Machine-learning estimates, not calculations

## bulk hexagonal BN, Ga_B-Ge_B pair
ML-estimated HSE06 results
E_B (neutral): 0.14 eV